Estimated by a model fitted to DFT

{"formula": "Al(001)/MoSi-terminated Mo3Si(001)", "xc": "estimated r²SCAN+rVV10", "remark": "this method has passed no lab check, and failed one on pairs that react", "ideal work of separation (W_sep) [J/m²]": 2.96}
{"formula": "hexagonal Cr2AlC(0001)/cubic Nb3Pt(100)", "xc": "estimated r²SCAN+rVV10", "separation work [J/m²]": 5}
{"formula": "orthorhombic YGe(010)/rhombohedral RbNdSe2(10-11)", "xc": "estimated r²SCAN+rVV10", "remark": "this method failed a lab check: work of separation", "separation work [J/m²]": 0.76}
{"formula": "orthorhombic RuAs2(001)/hexagonal Zr2N2S(0001)", "xc": "estimated r²SCAN+rVV10", "separation work [J/m²]": 1.58}
{"formula": "hexagonal Ti2AlC(0001)/orthorhombic YCuS2(001)", "xc": "estimated r²SCAN+rVV10", "remark": "this method failed a lab check: work of separation", "separation work [J/m²]": 2.43}
{"formula": "cubic GaP(111)B/hexagonal Si3N4(0001)", "xc": "estimated r²SCAN+rVV10", "separation work [J/m²]": 2.55}
{"formula": "tetragonal HfO2(001)/orthorhombic FeP2(101)", "xc": "estimated r²SCAN+rVV10", "separation work [J/m²]": 1.21}
{"formula": "orthorhombic PtSi(011)/tetragonal NbAs(001)", "xc": "estimated r²SCAN+rVV10", "separation work [J/m²]": 3.8}
{"formula": "cubic VFeSb(100)/triclinic Nb2Se9(001)", "xc": "estimated r²SCAN+rVV10", "separation work [J/m²]": 2.03}
{"formula": "F-43m ZnSe(110) on Pnma ThS2(100)", "xc": "estimated r²SCAN+rVV10", "separation work [J/m²]": 0.39}
{"formula": "cubic ZrMo2(111)/cubic LuIr2(111)", "xc": "estimated r²SCAN+rVV10", "separation work [J/m²]": 6.17}
{"formula": "tetragonal Mo2B(211)/cubic SrTiO3(100)", "xc": "estimated r²SCAN+rVV10", "remark": "this method failed a lab check: work of separation", "separation work [J/m²]": 2.17}
{"formula": "R3m GeTe(11-20) on I-42m Cu2CdSiTe4(110)", "xc": "estimated r²SCAN+rVV10", "separation work [J/m²]": 0.65}
{"formula": "TaN(10-10) [P-6m2]/tetragonal FePt(001)", "xc": "estimated r²SCAN+rVV10", "separation work [J/m²]": 3.39}
{"formula": "cubic KI(100)/cubic Sc2O3(100)", "xc": "estimated r²SCAN+rVV10", "separation work [J/m²]": 0.73}
{"formula": "tetragonal TiAl(101)/tetragonal AgGaS2(110)", "xc": "estimated r²SCAN+rVV10", "remark": "this method failed a lab check: work of separation", "separation work [J/m²]": 2.07}
{"formula": "Fm-3m RbCl(100) on P-3m1 SnS2(0001)", "xc": "estimated r²SCAN+rVV10", "separation work [J/m²]": 0.22}
{"formula": "cubic Nb(110)/trigonal Ge3N4(10-10)", "xc": "estimated r²SCAN+rVV10", "remark": "this method failed a lab check: work of separation", "separation work [J/m²]": 4.44}
{"formula": "cubic VIr3(111)/hexagonal AlTi4N3(0001)", "xc": "estimated r²SCAN+rVV10", "separation work [J/m²]": 5.96}
{"formula": "Pm-3m LaMg(100) on P63/mmc Al5C3N(0001)", "xc": "estimated r²SCAN+rVV10", "remark": "this method failed a lab check: work of separation", "separation work [J/m²]": 1.33}
{"formula": "orthorhombic NdScO3(100)/tetragonal AlGaAs2(100) [zincblende (110)]", "xc": "estimated r²SCAN+rVV10", "separation work [J/m²]": 1.91}
{"formula": "Sr(111)/V-terminated VB2(0001)", "xc": "estimated r²SCAN+rVV10", "remark": "this method has passed no lab check, and failed one on pairs that react", "ideal work of separation (W_sep) [J/m²]": 1.89}
{"formula": "Fm-3m Ir(110) on I4/mcm W2B(101)", "xc": "estimated r²SCAN+rVV10", "separation work [J/m²]": 7.32}
{"formula": "Fm-3m YSe(100) on Pm-3m ThRh3(100)", "xc": "estimated r²SCAN+rVV10", "separation work [J/m²]": 3.13}